Cs2O (Pnma), at 300 K by ML-r2SCAN+rVV10 → kL (no isotope scattering) 0.7 W/(m·K)
CaZnTe₂O₇ (I-4), tellurium-site vacancy, optimal growth conditions for forming the defect by ML-r2SCAN with HSE06 band edges (remark: further charges may be stable) → energy of defect formation with the Fermi level at the gap centre 4.9 eV
InGaAs (31.25% In)/Si₀.₁₈₇₅Ge₀.₇₈₁₂₅Sn₀.₀₃₁₂₅ interface on GaAs(001) by ML-HSE06+SOC (remark: this method failed a lab check) → VBO (In₀.₃₁₂₅Ga₀.₆₈₇₅As relative to Si₀.₁₈₇₅Ge₀.₇₈₁₂₅Sn₀.₀₃₁₂₅) -0.3 eV
a-Zr₀.₆₆W₀.₂₂Al₀.₁₂Ox by ML-r2SCAN with HSE06's shift (remark: a learned potential made the glass; this method failed a lab check) → predicted band gap energy by the Tauc method 4.3 eV
a-Ge–Si–Te (24 at.% Ge, 16 at.% Si and 60 at.% Te) by ML-r2SCAN+D3 (remark: a learned potential made the glass) → ΔE_form 0.1 eV/atom
BaSrO₂ (R-3m) by ML-r2SCAN, quasi-harmonic to first order → αV/3 at room temperature (r2SCAN) 14 ppm/°C
a-La-Si-O-N (cation ratio La:Si = 66:34, N/(N+O) = 0.05) by ML-r2SCAN+rVV10 (remark: a learned potential made the glass) → per-atom formation energy -3.4 eV/atom
Pm-3m RbHgF3(110) on Fm-3m LiI(100) by ML-r2SCAN+rVV10 with HSE06 band edges → VBO (RbHgF₃ relative to LiI) -1.2 eV
a-Hf₀.₄₅Sr₀.₄₃Si₀.₁₂Ox by ML-r2SCAN with HSE06's shift (remark: a learned potential made the glass; this method failed a lab check) → predicted band gap energy by the Tauc method 5.5 eV
Cr₃Nb/HfSiO₄ interface by ML-r2SCAN (remark: a learned potential made the glass) → work of separation with slabs frozen at the interface geometry 1.9 J/m^2
a-As–Sb–Te–Se (18 at.% As, 21 at.% Sb, 46 at.% Te and 15 at.% Se) by ML-HSE06 (remark: a learned potential made the glass) → predicted energy gap excluding band tails 1.3 eV
amorphous Si70Al30 oxynitride with 65% N by ML-r2SCAN+rVV10 (remark: a learned potential made the glass) → elastic modulus (E) 200 GPa
Ac2O3 (Ia-3), Ac migration by the vacancy mechanism, charge: 3, path: the easiest by ML-HSE06 on a learned potential's paths → activation energy for migration 2.0 eV
Ba₂CuO₃ (Immm), barium vacancy (V(Ba)) diffusion, ion charge: 2, path: the easiest by ML-r2SCAN on a learned potential's paths → activation energy for migration 1.5 eV
Cu(111) in contact with YB₆(111) by ML-r2SCAN+rVV10 (remark: this method failed a lab check) → W_sep 2.2 J/m^2
SiO₂/HfO₂ (amorphous, oxide dipole layer with Ho/Al = 75/25) by ML-r2SCAN (remark: a learned potential made the glass; this method failed a lab check; the HfO2 is largely crystalline) → ΔVth -0.26 V
Si₀.₈Pr₀.₂O₁.₉/GaN interface by ML-r2SCAN with hybrid band edges (remark: a learned potential made the glass; this method failed a lab check; 4f levels left out) → CBO (Si₀.₈Pr₀.₂O₁.₉ relative to GaN) 3.5 eV
Zr₂IrPt (Pmc2₁) by ML-r2SCAN → plasma frequency 3.3 eV
a-Mg₀.₄₄Zn₀.₃₉Ga₀.₁₇Ox by ML-r2SCAN+rVV10 (remark: a learned potential made the glass) → per-atom formation energy -2.2 eV/atom
Bi(01-12) contact to 1L GaS by ML-r2SCAN+rVV10 with HSE06 band edges (remark: this method failed a lab check) → n-type Schottky barrier 0.6 eV
orthorhombic Cu₃Ge(001) deposited on cubic InAs(100) by ML-r2SCAN+rVV10 with HSE06 band edges (remark: this method failed a lab check) → n-type Schottky barrier -0.1 eV
(0001) Mg₃Hg surface (P6₃/mmc) by ML-r2SCAN → surface energy σ 0.6 J/m^2
ZrZn2 on AlGaAs2(001) by ML-r2SCAN with HSE06 band edges (remark: this method failed a lab check) → n-type Schottky barrier 0.8 eV
C₁₈H₁₈GeSi (P-1) by ML-r2SCAN+rVV10 → mh* 9 m₀
(010) Mn(PO₃)₂ surface (P2₁/c), from the bulk band edges by ML-r2SCAN → ionization energy 7.7 eV
CaLa5Sb6 (C2/m) by ML-r2SCAN+rVV10 → E_f -1.4 eV/atom
monolayer InSe on TiN(110) by ML-r2SCAN+rVV10 → unrelaxed interfacial cleavage energy 2.4 J/m^2
Ho6ZrTe3S8 (Immm), (110) surface by ML-r2SCAN (remark: 4f levels left out) → ionization energy 5.7 eV
largely disordered Be₃W/HfO₂ interface, with 7 O/nm² at the interface by ML-r2SCAN (remark: a learned potential made the glass) → work of separation with slabs frozen at the interface geometry 3.2 J/m^2
a-Si–Te–Se–S (8 at.% Si, 4 at.% Te, 74 at.% Se and 14 at.% S) by ML-r2SCAN with HSE06's shift (remark: a learned potential made the glass; this method failed a lab check) → predicted band gap energy by the Tauc method 1.5 eV
BaGdAl₂O₃ (P3) by ML-r2SCAN → E_f -2.6 eV/atom
Ac₂ScIn₃S₆ (C2/m) by ML-r2SCAN and r2SCAN+rVV10 → low-frequency dielectric constant 35